Estimated by a model fitted to DFT

fcc Pb (100)/orthorhombic TiSi (210) by surrogate r2SCAN+rVV10 → work per unit area to separate the interface into two free surfaces 1.26 J m⁻²
orthorhombic Zr2Se (100)/cubic LaZn (110) by surrogate r2SCAN+rVV10 → work per unit area to separate the interface into two free surfaces 1.65 J m⁻²
cementite-type Cr3C (011)/tetragonal YB4 (110) by surrogate r2SCAN+rVV10 → work per unit area to separate the interface into two free surfaces 4.67 J m⁻²
cubic SrO (100)/orthorhombic BaCO3 (101) by surrogate r2SCAN+rVV10 → work per unit area to separate the interface into two free surfaces 0.51 J m⁻²
Ca(111) on SiO2(101) (α-cristobalite structure) by surrogate r2SCAN+rVV10 (remark: this method failed a lab check: a work of adhesion's change between two substrates) → reversible work per unit area to separate the interface into two free surfaces 0.76 J m⁻²
AlB2-type YSi2 (10-11)/hexagonal Ta3AlC2 (0001) by surrogate r2SCAN+rVV10 → work per unit area to separate the interface into two free surfaces 3.83 J m⁻²
fcc Al (100)/kesterite Cu2ZnGeTe4 (100) by surrogate r2SCAN+rVV10 (remark: this method failed a lab check: work of separation) → work per unit area to separate the interface into two free surfaces 0.95 J m⁻²
cubic CuCl (110)/orthorhombic Sc2S3 (001) by surrogate r2SCAN+rVV10 → work per unit area to separate the interface into two free surfaces 1.02 J m⁻²
I4/mmm Ca4Sb2O(001) on I4/mmm Sr4P2O(001) by surrogate r2SCAN+rVV10 → work per unit area to separate the interface into two free surfaces 1.17 J m⁻²
rock-salt HoS (100)/cubic ZnSe (110) by surrogate r2SCAN+rVV10 (remark: this method failed a lab check: work of separation) → work per unit area to separate the interface into two free surfaces 0.96 J m⁻²
K(110) on N-ended TaN(11−21) (ε-TaN structure) by surrogate r2SCAN+rVV10 (remark: this method has passed no lab check, and failed one on pairs that react) → reversible work per unit area to separate the interface into two free surfaces 1.33 J m⁻²
tetragonal LaCuOS (001)/orthorhombic SiS2 (110) by surrogate r2SCAN+rVV10 → work per unit area to separate the interface into two free surfaces 0.51 J m⁻²
hexagonal Zr (10-11)/rhombohedral CsGeI3 (11-20) by surrogate r2SCAN+rVV10 (remark: this method failed a lab check: work of separation) → work per unit area to separate the interface into two free surfaces 2.06 J m⁻²
hexagonal Cd (10-10)/rutile RuO2 (101) by surrogate r2SCAN+rVV10 → work per unit area to separate the interface into two free surfaces 1.2 J m⁻²
orthorhombic Sr2PdO3 (001)/orthorhombic La3TaO7 (110) by surrogate r2SCAN+rVV10 → work per unit area to separate the interface into two free surfaces 1.03 J m⁻²
orthorhombic Ge2ON2 (110)/monoclinic Lu2WO6 (100) by surrogate r2SCAN+rVV10 → work per unit area to separate the interface into two free surfaces 1.63 J m⁻²